## ordered Cs0.75Rb0.25H(100) [I4/mmm], from the bulk band edges
ML-hybrid DFT (HSE06) results
ionization potential: 3.55 eV

## amorphous Si89Mg11 oxide
an ML model of a learned potential results
density: 2.24 g/cm³

## C16H8S4Se4 [P-1]
ML-r²SCAN+rVV10 results
hole mass: 3.07 m_e

## a-Al-La-Mg-O-N (cation ratio Al:La:Mg = 55:23:22, N/(N+O) = 0.5)
ML-r²SCAN+rVV10 results
remark: a learned potential made the glass
Young's modulus: 128 GPa

## MgB-ended MgB2(10−14) (aluminium diboride structure) with a Sb(0001) overlayer
ML-r²SCAN+rVV10 results
remark: this method failed a lab check
work of separation: 0.95 J/m²

## AlAs/Zn0.875Cd0.125S0.5Se0.375Te0.125 grown on GaAs(001)
ML-HSE06 + SOC results
remark: this method failed a lab check
hole barrier from the first layer into the second: 0.40 eV

## CuLa2LiO2S2 [P-4m2]
ML-hybrid DFT (HSE06) results
predicted band gap: 3.25 eV

## 1L-InSe contacted by RuO2(110)
ML-r²SCAN+rVV10 with HSE06 band edges results
remark: this method failed a lab check
electron barrier: 1.15 eV

## Li2In2Se3S [C2]
ML-r²SCAN+rVV10 results
predicted band gap: 2.16 eV

## NaCl-type ZnSe(100) with a Ti3AlC2(0001) overlayer
ML-r²SCAN+rVV10 with HSE06 band edges results
remark: this method failed a lab check
electron barrier: -0.51 eV

## LiCd2AlO4 (lithium cadmium aluminum oxide) [I-42m], N(O)
ML-DD-RSH-CAM results
remark: further charges may be stable
transition level above valence band (0/-1): 3.48 eV

## amorphous Ba43Si35B22 oxynitride with 6% N
ML-r²SCAN+rVV10 results
remark: a learned potential made the glass
formation energy: -2.96 eV/atom